Surrogate-model predictions for real and hypothetical materials.

Calculations on hafnium in copper at 700 K with ML-r2SCAN yield a Gibbs free energy of grain boundary segregation of -0.84 eV.
Calculations on tin in palladium at 550 K with ML-r2SCAN yield a Gibbs free energy of grain boundary segregation of -0.25 eV.
Calculations on strontium in copper at 850 K with ML-r2SCAN yield a Gibbs free energy of grain boundary segregation of -1.93 eV.
With ML-r2SCAN, we obtain for potassium in gold at 600 K a Gibbs free energy of grain boundary segregation of -0.96 eV.
With ML-r2SCAN, we obtain for oxygen in titanium at 550 K a Gibbs free energy of grain boundary segregation of -0.09 eV.
Calculations on manganese in nickel at 450 K with ML-r2SCAN yield a Gibbs free energy of grain boundary segregation of -0.22 eV.
With ML-r2SCAN, we obtain for zirconium in hexagonal close-packed cobalt at 800 K a Gibbs free energy of grain boundary segregation of -0.88 eV.
Calculations on mercury in copper at 750 K with ML-r2SCAN yield a Gibbs free energy of grain boundary segregation of -0.52 eV.